Estimated by a model fitted to DFT

tetragonal NbPd₃(101)/B2 YAg(111) junction by ML-r2SCAN+rVV10 => work of separation per unit area 3.4 J m-2
tetragonal Cu₂CdSnS₄(001)/rhombohedral AgScO₂(0001) junction by ML-r2SCAN+rVV10 => work of separation per unit area 1.4 J m-2
cubic ThN(100)/trigonal HfS₂(0001) junction by ML-r2SCAN+rVV10 (remark: this method failed a lab check: work of separation) => work of separation per unit area 1.6 J m-2
tetragonal CuGaSe₂(110)/cubic Ag₂O(110) junction by ML-r2SCAN+rVV10 => work of separation per unit area 1.2 J m-2
I-43d Y2C3(100) on P-421c Pd4Se(001) by ML-r2SCAN+rVV10 => work of separation per unit area 3.4 J m-2
cubic Mo₃Ge(110)/zinc-blende ZnTe(110) junction by ML-r2SCAN+rVV10 (remark: this method failed a lab check: work of separation) => work of separation per unit area 2.4 J m-2
Im-3m Ta(111) on Fm-3m AgBr(100) by ML-r2SCAN+rVV10 (remark: this method failed a lab check: work of separation) => work of separation per unit area 2.5 J m-2
antiperovskite Ti₃InN(100)/hexagonal Tc(101̄0) junction by ML-r2SCAN+rVV10 => work of separation per unit area 4.4 J m-2